{"compound": "amorphous silicon calcium oxynitride (Si0.7Ca0.3O0.746N0.636)", "method": "ML-r2SCAN+rVV10", "remark": "a learned potential made the glass", "average cation coordination number": 4.63}
{"compound": "InBa2SbO", "space_group": "#11", "method": "ML-r2SCAN + SOC", "valence-band spin-splitting constant [eV Å]": 0.0000}
{"compound": "Rb2Fr6Sb3P9", "space_group": "#8", "method": "ML-r2SCAN+rVV10", "phonon free energy Fph(200 K) [meV per atom]": -13.4}
{"compound": "Al2RhCoFe2Hf2", "space_group": "#115", "method": "ML-DFT-r2SCAN", "θD [K]": 481}
{"compound": "C9H11MnN9O2", "space_group": "C2/c", "method": "ML-r2SCAN+rVV10", "m*_DOS,h [m_0]": 13.3}
{"compound": "AgZn/InGaAs2 (110) interface", "method": "ML-r2SCAN with HSE06 band edges", "remark": "this method failed a lab check", "p-type Schottky barrier [eV]": 0.43}
{"compound": "indium phosphide (111)B (F-43m)/calcium chloride (110) (Pnnm) interface", "method": "ML-r2SCAN+rVV10 with HSE06 band edges", "conduction band step from CaCl2 to InP [eV]": -2.52}
{"compound": "Sr7CaSc4F28", "space_group": "R-3", "method": "ML-r2SCAN+rVV10", "elastic constant C44 [GPa]": 38.5}
{"compound": "Al2Mn3Si3", "space_group": "#2", "method": "ML-DFT-r2SCAN", "minimum plasma energy ħω_p [eV]": 1.05}
{"compound": "InYAs2O8", "space_group": "#119", "method": "ML-r2SCAN shifted to the HSE06 gap", "ordinary-ray index of refraction at a wavelength of 589 nm": 1.81}
{"compound": "C10H14CuO4", "space_group": "P21/c", "system": "at 300 K", "method": "ML-DFT-r2SCAN", "lattice thermal conductivity κL [W/m·K]": 1.49}
{"compound": "In0.5625Ga0.4375As/In0.5Al0.5As0.625P0.375 heterostructure, strained to InP (001)", "method": "ML-HSE06 + SOC", "estimated Eg(In0.5625Ga0.4375As) [eV]": 0.60}
{"compound": "Mg2Li2RbCl7", "space_group": "#139", "method": "ML-DFT-r2SCAN", "electron m* (∥ c) [m_0]": 0.57}
{"compound": "TaTiC", "space_group": "#62", "method": "ML-DFT-r2SCAN", "λ_dip (reflectance) [nm]": 460}
{"compound": "FrH2Br3", "space_group": "C2/c", "method": "ML-r2SCAN+rVV10", "energy separation to the next conduction band [eV]": 0.86}
{"compound": "TaSrO2N", "space_group": "#20", "system": "neutral vacant oxygen site (Va_O), O-rich conditions", "method": "ML-DFT-r2SCAN", "ΔM_tot [μ_B]": 0.00}